Surrogate-model predictions

Formula, Space group, Case, Method, Remark, Result
α-quartz germanium dioxide, P3_121, "diffusion of interstitial I, q = +1", ML-DFT-HSE06, -, migration barrier 0.75 eV
rutile SnO2, P42/mnm, C on O's site next to N on O's site, surrogate DFT-HSE06, -, pair binding energy (energy released on pairing) for C(O) (q = +3) + N(O) (q = 0) -> (C(O)-N(O)) (q = +3) 3.64 eV
CuAu-I ordered InGaAs2, P-4m2, "Be on Ga's site next to Ti on In's site, an ordered alloy", estimated DFT-HSE06, -, pair binding energy (energy released on pairing) for neutral defects 0.85 eV
zircon (ZrSiO4), -, N-for-O substitution next to a Mg-for-Zr substitution (NO–MgZr), estimated DFT-HSE06, -, pair binding energy (energy released on pairing) for Mg(Zr) (q = -2) + N(O) (q = 0) -> (Mg(Zr)-N(O)) (q = -2) 0.12 eV
alpha-germanium, -, H interstitial next to a substitutional Ti impurity (H(i)–Ti(Ge)), surrogate DFT-HSE06, -, pair binding energy (energy released on pairing) for Fermi level at the valence band maximum 0.34 eV
zircon-type hafnium silicate, -, missing Si atom next to a Re-for-Hf substitution (VSi–ReHf), surrogate DFT-HSE06, -, pair binding energy (energy released on pairing) for Re(Hf) (q = 0) + V(Si) (q = -4) -> (Re(Hf)-V(Si)) (q = -4) 0.47 eV
α-Al2O3, R-3c, Ca on Al's site next to Zn on Al's site, surrogate DFT-HSE06, shallow levels aren't counted, double acceptor level (-1/-2) above E_v 1.85 eV
hafnium oxide, Pca2_1, missing Hf atom next to a P-for-Hf substitution (VHf–PHf), ML-DFT-HSE06, -, pair binding energy (energy released on pairing) for P(Hf) (q = -1) + V(Hf) (q = -4) -> (P(Hf)-V(Hf)) (q = -5) 0.22 eV
cubic yttrium oxide, -, C interstitial next to a Sr-for-Y substitution (C(i)–Sr(Y)), estimated DFT-HSE06, shallow levels aren't counted, double acceptor level (-1/-2) below E_c 1.63 eV
disilicon dinitride oxide, Cmc2_1, H interstitial next to a Cl-for-N substitution (H(i)–Cl(N)), surrogate DFT-HSE06, shallow levels aren't counted, transition level (-1/-3) above E_v 6.38 eV
hexagonal gallium nitride, -, Ba-for-Ga substitution next to a B-for-Ga substitution (BaGa–BGa), estimated DFT-HSE06, -, pair binding energy (energy released on pairing) for neutral defects 1.18 eV
c-boron nitride, -, Sn-for-B substitution next to a C-for-N substitution (SnB–CN), ML-DFT-HSE06, -, pair binding energy (energy released on pairing) for C(N) (q = -1) + Sn(B) (q = +1) -> (C(N)-Sn(B)) (q = 0) 1.25 eV
rock-salt magnesium oxide, -, missing Mg atom next to a Zn-for-Mg substitution (VMg–ZnMg), surrogate DFT-HSE06, -, pair binding energy (energy released on pairing) for Zn(Mg) (q = 0) + V(Mg) (q = -2) -> (Zn(Mg)-V(Mg)) (q = -2) 0.14 eV
bixbyite scandium oxide, Ia-3, "diffusion of interstitial Bi, q = +5", ML-DFT-r2SCAN, -, migration barrier 2.44 eV
HfZrO4, Pc, "Ga on O's site next to La on Hf's site, an ordered alloy", ML-DFT-HSE06, -, pair binding energy (energy released on pairing) for Ga(O) (q = -1) + La(Hf) (q = -1) -> (Ga(O)-La(Hf)) (q = -2) 0.23 eV
3C-SiC, F-43m, Sb on C's site next to Te on C's site, ML-estimated DFT-HSE06, -, pair binding energy (energy released on pairing) for Fermi level at the conduction band minimum -0.89 eV
zinc-blende Si0.5Ge0.5, -, "vanadium interstitial next to a P-for-Si substitution, atomically ordered alloy", estimated DFT-HSE06, -, pair binding energy (energy released on pairing) for Fermi level at the valence band maximum -0.48 eV
m-zirconia, -, W-for-Zr substitution next to a Ge-for-Zr substitution (WZr–GeZr), ML-predicted DFT-HSE06, shallow levels aren't counted, transition level (+1/-1) above E_v 3.55 eV
diamond-cubic silicon, Fd-3m, "vacancy-mediated Zn diffusion on the Si sublattice, q = +2", ML-DFT-HSE06, -, migration barrier 1.33 eV
anatase TiO2, I41/amd, Mo on Ti's site next to Si on O's site, surrogate DFT-HSE06, shallow levels aren't counted, transition level (+4/+2) above E_v 2.69 eV
low quartz (silica), -, H interstitial next to an Ag-for-Si substitution (H(i)–Ag(Si)), ML-estimated DFT-HSE06, shallow levels aren't counted, double acceptor level (-1/-2) above E_v 3.8 eV
IGZO, P2/m, "Sn-for-In substitution next to a Mn-for-Zn substitution (SnIn–MnZn), atomically ordered alloy", ML-DFT-HSE06, -, pair binding energy (energy released on pairing) for neutral defects -0.04 eV
monoclinic gallium oxide, -, F interstitial next to an As-for-Ga substitution (F(i)–As(Ga)), ML-predicted DFT-HSE06, -, pair binding energy (energy released on pairing) for As(Ga) (q = 0) + F(i) (q = -1) -> (As(Ga)-F(i)) (q = -1) 0.31 eV
zinc-blende gallium arsenide, -, Na interstitial next to a Na interstitial (Na(i)–Na(i)), ML-DFT-HSE06, -, pair binding energy (energy released on pairing) for neutral defects -0.11 eV